# Surrogate-model predictions for possibly hypothetical materials

[ML-DFT-r2SCAN] Ir3AlB2 in C2/m: DOS at the Fermi level = 0.24 per eV per atom
[ML-DFT-r2SCAN] Sc3Fe6Sn2 in Im-3m: DOS at the Fermi level = 0.7 per eV per atom
[ML-DFT-r2SCAN] Mg4In8Cu2Ag15Au12 in P4/mmm: DOS at the Fermi level = 0.28 per eV per atom
[ML-DFT-PBEsol] Mg5C4 in I4/m: DOS at the Fermi level = 0.29 per eV per atom
[ML-DFT-r2SCAN] Li3CaPt2SnHf in P-4m2: DOS at the Fermi level = 0.39 per eV per atom
[ML-rev-vdW-DF2] CaSnNb in P6_3/mmc: DOS at the Fermi level = 0.7 per eV per atom
[ML-DFT-r2SCAN] LaMgAuZn2 in Imm2: DOS at the Fermi level = 0.6 per eV per atom
[ML-DFT-r2SCAN] Ti9Mn6Ge2Bi2Pt5 in P6_3/mmc: DOS at the Fermi level = 0.53 per eV per atom